According to ML-r²SCAN, Na3SbO3 in I-43m has an E_f of -1.65 eV atom⁻¹. At the ML-r²SCAN level, the (001) surface of Y2HfZrN4 in P2/m shows a work function Φ of 2.83 eV. At the ML-r2SCAN+rVV10 level, GdAlSeCl4 in I-4 shows a rigidity modulus of 10.5 GPa. At the ML-r²SCAN level, Hf15Al3In3N8 in P63/mmc shows an E_f of -1.24 eV atom⁻¹. At the ML-r²SCAN level, Sn4Ge12Ir9Rh3W6 in Pm-3m shows a predicted Eg of 0.00 eV. At the ML-r²SCAN level, Sc4AsP3 in Cmmm shows an E_f of -1.67 eV atom⁻¹. At the ML-r2SCAN+rVV10 level, monolayer α-In2Se3 (octahedral In down) in contact with HfTe2 shows a work of separation without relaxation of 0.29 J m⁻². According to ML-HSE06 + SOC, the interface of GaN with In0.3125Al0.375Ga0.3125N (substrate: GaN(0001)) (remark: this method failed a lab check) has a valence band offset Ev(GaN) − Ev(In0.3125Al0.375Ga0.3125N) of -0.12 eV. At the ML-r²SCAN level, Sc2GeAs in Cmcm (remark: without LO-TO splitting) shows a highest phonon wavenumber at q = 0 (without LO–TO splitting) of 280 cm^-1. At the ML-r²SCAN level, LiErV3P4O16 in P1 shows a hole eff. mass of 23.8 m0. At the ML model of a dielectric-dependent hybrid + SOC level, β-Al1.5In0.25Ga0.25O3/β-AlIn0.25Ga0.75O3 on β-Ga2O3(001) (remark: this method failed a lab check) shows a valence band offset Ev(β-Al1.5In0.25Ga0.25O3) − Ev(β-AlIn0.25Ga0.75O3) of -0.15 eV. According to ML-r²SCAN, U4FeDy12 in Im-3m (remark: 4f levels left out) has a predicted Eg of 0.00 eV.